Calculated results with some random noise added

[approximate HSE06 hybrid DFT] theta-Al2O3 (space group C2/m), F_O-N_O pair: binding energy (positive if they attract) (F_O(+1) + N_O(+1) → F_O–N_O(+2)) = -0.17 eV
[approximate HSE06 hybrid DFT] monoclinic Ga2O3, Be_Ga-Fe_Ga pair: transition level above valence band (+1/0) = 0.42 eV
[approximate HSE06 hybrid DFT] molybdenite (MoS2) (space group P63/mmc), F_S-F_S pair: transition level above valence band (0/-1) = 0.81 eV
[approximate HSE06 hybrid DFT] AlN, Y_Al-V_Al pair (remark: Y_Al–v_Al(+1) can rearrange into a lower defect; Y_Al–v_Al can rearrange into a lower defect; the host may rearrange around Y_Al–v_Al(+1)): transition level below conduction band (+1/0) = 4.58 eV
[approximate HSE06 hybrid DFT] bixbyite In2O3 (space group Ia-3), Mg on In's site next to Zn on In's site: binding energy (positive if they attract) (Mg_In(-1) + Zn_In(-1) → Mg_In–Zn_In(-2)) = -0.13 eV
[approximate HSE06 hybrid DFT] GaSb, Zn_Ga-V_Sb pair (remark: the host may rearrange around Zn_Ga–v_Sb(-2); v_Sb(-1) can rearrange into a lower defect; v_Sb can rearrange into a lower defect): binding energy (positive if they attract) (Fermi level at the conduction band's bottom) = 0.74 eV
[approximate r2SCAN meta-GGA] HfO2 (space group Pca21), vanadium hopping between interstitial positions, polar orthorhombic, q=+2, unpaired electrons: 3 (remark: r2SCAN's barrier changed by +0.32 eV from the smaller supercell to the larger, so it may not be converged in the cell's size): migration barrier (along [0 0 1]) = 2.89 eV
[approximate HSE06 hybrid DFT] Si, Ag_Si-H_i pair (remark: at or just beyond a band edge in HSE06): transition level above valence band (-1/-2) = 1.34 eV
[approximate HSE06 hybrid DFT] cubic diamond (C), Ge_C-S_C pair: transition level above valence band (+2/+1) = 2.47 eV
[approximate HSE06 hybrid DFT] GaAs, In_Ga-Li_i pair: binding energy (positive if they attract) (In_Ga(0) + Li_i(+1) → In_Ga–Li_i(+1)) = -0.04 eV
[approximate r2SCAN meta-GGA] Pt, C hopping between interstitial positions: migration barrier (in all three dimensions) = 1.5 eV
[approximate r2SCAN meta-GGA] ZnS (space group F-43m), As hopping between interstitial positions, zinc-blende, q=-1: migration barrier (in all three dimensions) = 0.33 eV
[approximate HSE06 hybrid DFT] cuprite (Cu2O), Zn_Cu-H_i pair: transition level above valence band (+2/+1) = 0.29 eV
[approximate HSE06 hybrid DFT] GaN, In_Ga-In_Ga pair: binding energy (positive if they attract) (In_Ga(0) + In_Ga(0) → In_Ga–In_Ga(0)) = 0.41 eV
[approximate HSE06 hybrid DFT] SiC (space group F-43m), diffusion of the Al_Si-V_Si complex, 3C, q=-2, unpaired electrons: 3 (remark: The lowest form has the vacancy as far from the guest as the definition allows, so they may repel, and be kept together only by the definition; If the spin changes on the way, to 1 unpaired electrons, the barrier in r2SCAN could be as low as 3.68 eV; If the spin changes on the way, to 1 unpaired electrons, the barrier in HSE06 could be as low as 3.61 eV): migration barrier (in all three dimensions) = 3.56 eV
[approximate HSE06 hybrid DFT] monoclinic ZrO2 (space group P21/c), Ca on Zr's site next to Ca on Zr's site (remark: the host may rearrange around Ca_Zr–Ca_Zr(-1); the host may rearrange around Ca_Zr(0)): binding energy (positive if they attract) (Ca_Zr(-1) + Ca_Zr(0) → Ca_Zr–Ca_Zr(-1)) = 1.35 eV